ML-HSEsol gives tetragonal Be2SnSiAs4 (#82) a formation energy from the elements of -0.25 eV/atom.
ML-r2SCAN meta-GGA gives monoclinic Ag4Te2Au2Se (#10) a predicted band gap of 0.00 eV.
ML-r2SCANh predicts that CaWO4 (Cmc21) has an electronic dielectric constant of 4.41.
ML-r2SCAN meta-GGA predicts that LiY2AgS4 (P2/m) has a hole mass of 0.77 m_e.
ML-r2SCAN+rVV10 predicts that amorphous Al54Ti32Si14 oxide (remark: a learned potential made the glass) has a dens. of 3.29 g/cm3.
ML-HSE06 with spin–orbit coupling gives GaAs0.875P0.125/Al0.3125Ga0.6875As0.625P0.375 on GaP0.6875Sb0.3125(001) (remark: this method failed a lab check) a valence band offset of GaAs0.875P0.125 with respect to Al0.3125Ga0.6875As0.625P0.375 of 0.26 eV.
ML-r2SCAN+rVV10 gives monoclinic LaY2P3 (#11) a bulk modulus of 85 GPa.
ML-r2SCAN+U gives monoclinic In2Nb6VBr18 (#4) (remark: without LO-TO splitting) a highest-frequency Γ mode without LO–TO splitting of 300 1/cm.
ML-r2SCAN meta-GGA gives CsLaPd4Ge4 (Cmmm) a shear modulus G of 19.2 GPa.
ML-r2SCAN meta-GGA gives IrAg/a-HfO2 (remark: a learned potential made the glass) a work of separation W_sep without relaxation of 0.73 J m⁻².
ML-r2SCAN meta-GGA gives hexagonal ErMn6P6(0001) surface (#191) a surface energy σ of 1.66 J m⁻².
ML-HSE06 on a learned potential's paths predicts that N migration by the vacancy mechanism in Sr3N2 (Ia-3) (charge: -3, path: the easiest) has a barrier height for migration of 1.57 eV.
ML-r2SCAN+rVV10 predicts that Zn2As2O7 (C2/c) has a bulk modulus of 97 GPa.
ML-r2SCAN with HSE06 band edges predicts that the CrSi/Si(111) metal-semiconductor junction, with segregated Ir (remark: this method failed a lab check) has an n-SBH of 0.59 eV.
ML-r2SCAN+rVV10 predicts that a-Te42As29Si29 (remark: a learned potential made the glass) has a formation energy per atom (E_form) of 0.06 eV/atom.
ML-HSE06 with spin–orbit coupling predicts that the GaP/AlAs heterojunction on a (110) GaP substrate (remark: this method failed a lab check) has a conduction band offset of AlAs with respect to GaP of -0.67 eV.
ML-r2SCAN meta-GGA predicts that trigonal Mn3CuAu (#164) has a Drude plasma energy ħΩ_p of 4.00 eV.
ML-r2SCAN+rVV10 predicts that tetragonal SrCa3S4 (#123) has a bulk modulus of 60 GPa.
an ML model of a learned potential predicts that a-Sb33Se32S23Si12 has a dens. of 4.14 g/cm3.
ML-r2SCAN+rVV10 predicts that monoclinic PdAs2S4 (#15) has a shear modulus G of 12.2 GPa.
ML-r2SCAN+rVV10 gives hexagonal HfTlI3Br (#186) (remark: without LO-TO splitting) a highest-frequency Γ mode without LO–TO splitting of 191 1/cm.
ML-r2SCAN and r2SCAN+rVV10 gives Ca2NiTiO5 (R-3) a static dielectric constant ε_0 of 25.4.
ML-HSE06 on a learned potential's paths gives Sr migration by the vacancy mechanism in SrNb2O6 (Pbam) (charge: 2, path: the easiest) a barrier height for migration of 3.04 eV.
ML-r2SCAN+U gives orthorhombic BYMgVO6 (#38) a predicted band gap of 1.50 eV.